These calculated values have been blurred a little, so none is exact.

The separation work obtained with approximate r²SCAN+rVV10 for a tetragonal InBi(001)/orthorhombic GeAsSe(001) stack (remark: this method failed a lab check: work of separation) is about 0.3 J/m2.
Estimated metastable (−/2−) CTL above the VBM for In incorporated on the Hf sublattice adjacent to Sr incorporated on the Hf sublattice in monoclinic hafnia (remark: the host may rearrange around In_Hf–Sr_Hf(-1)) (approximate hybrid DFT (HSE06)): about 1.54 eV.
Approximate r²SCAN+rVV10 with HSE06 band edges valence band offset ΔE_v (positive if lower in PtS₂) for R-3m RbLaS2(10-14) on P-3m1 PtS2(0001): about -0.6 eV.
Note on Ca incorporated on the Al sublattice adjacent to Sc incorporated on the Al sublattice in wurtzite aluminum nitride: complex binding energy for neutral pair from neutral constituents (isolated defects minus complex) with approximate hybrid DFT (HSE06) is about 0.2 eV.
The predicted Gibbs free energy of grain boundary segregation for ruthenium containing dissolved silicon at 400 kelvin, using approximate DFT (r2SCAN), is -0.61 eV.
Next is Ga incorporated on the Zn sublattice adjacent to N incorporated on the O sublattice in wurtzite zinc(II) oxide (P6₃mc), where approximate hybrid DFT (HSE06) puts the complex binding energy for neutral pair from neutral constituents (isolated defects minus complex) at 1.6 eV.
Method: approximate DFT (r2SCAN); property: energy change on moving the impurity from bulk silicon to the interface; structure: As replacing Ge or Si at the interface between Si₀.₅Ge₀.₅ and the Si(111) substrate (areal density 0.65 × 10¹⁴ cm⁻²) (remark: the alloy is an ordered stand-in); value: 0.0 eV.
Note on ZrSi2 on Si(001), with segregated Mg (remark: this method failed its lab check): barrier height Φ_Bp with approximate r²SCAN with HSE06 band edges is about 0.12 eV.
System: V_O-mediated Cl_O diffusion in yttrium aluminum garnet (Y₃Al₅O₁₂) (Ia3̄d, garnet, q = +1) (remark: At the highest saddle the closed shell isn't the lowest electronic state); functional: approximate hybrid DFT (HSE06); highest saddle-point energy for solute jumps: about 3.37 eV.
Based on approximate r²SCAN (VASP, unrelaxed, k points: 3), the E_seg (bulk → site) for B for Si in plane 3 (site 1, with 4 Si as neighbours) at a contact of amorphous Ti0.50Si0.50 on Si, wide sample 1 is estimated at -1.17 eV.
Our approximate DFT (r2SCAN) estimate of the (0/2−) CTL above the VBM for Si incorporated on the Hf sublattice adjacent to Sr incorporated on the Hf sublattice in HZO (HfZrO₄) (Pc, compositionally ordered alloy) (remark: the host may rearrange around Si_Hf–Sr_Hf(0)) is about 0.24 eV.
Question: For Cl incorporated on the O sublattice adjacent to Mg incorporated on the Al sublattice in corundum (aluminum oxide), what is the lowest total energy found for defects 4.16 Å apart minus that of the nearest pair in the 0 charge state in approximate DFT (r2SCAN)? Answer: about 0.4 eV.
Within approximate HSE06 (Ansatz, unrelaxed, k points: 2, spin: True), the n-SBH change for Ga for Si in plane 2 (site 4, with 2 Co and 3 Si as neighbours) at a contact of amorphous Co0.50Si0.50 on Si, sample 1 comes to -0.03 eV.
Density functional theory with approximate r²SCAN+rVV10 with HSE06 band edges puts the conduction band offset ΔE_c (positive if lower in MoSTe) for the 2D heterostructure WTeS/MoSTe at about -1.2 eV.
